1. CuBa5As3 in No. 193, absolute temperature 300 K: ML-r²SCAN+rVV10 lattice thermal conductivity without isotope scattering 0.8 W/m-K
2. La in No. 194, dilute Bi impurity: ML-r²SCAN solution enthalpy referenced to the pure solute element -2.1 eV
3. Cmcm DyCl3(001) on Amm2 BaTiO3(100): ML-r²SCAN+rVV10 with HSE06 band edges (remark: 4f levels left out) Ev(DyCl3) - Ev(BaTiO3) -1.5 eV
4. Zr(10-10) contact to MoSe2 monolayer: ML-r²SCAN+rVV10 with HSE06 band edges (remark: this method failed a lab check) barrier height ΦBn 0.8 eV
5. NbScBa2O6 in No. 225: ML-r²SCAN ion-clamped dielectric constant (r²SCAN) 4.8
6. InAgRbSb2 in No. 107: ML-r²SCAN+rVV10 estimated energy band gap 0.0 eV
7. ZnGa2Se4 in I-42m: ML-r²SCAN (remark: without LO-TO splitting) highest phonon wavenumber at q = 0 (without LO–TO splitting) 258 cm-1
8. ReCuO3 in No. 148, interstitial Cu (Cu_{i}): ML-HSE (remark: further charges may be stable) (+1/0) donor level above the valence band 1.2 eV
9. film of cubic YN(100) on cubic Mg3NF3(100): ML-r²SCAN+rVV10 with HSE06 band edges Ev(YN) - Ev(Mg3NF3) 1.8 eV
10. Mo(111) contact to GeSe monolayer: ML-r²SCAN+rVV10 work per unit area to rigidly separate the interface 4.5 J/m2
11. a-Al0.48Te0.33B0.19O1.66: ML-r²SCAN+rVV10 (remark: a learned potential made the glass) mass per unit volume 4.0 g/cm^3
12. amorphous Al61Sb33Y6 oxide: an ML model of a learned potential density (d) 3.9 g/cm^3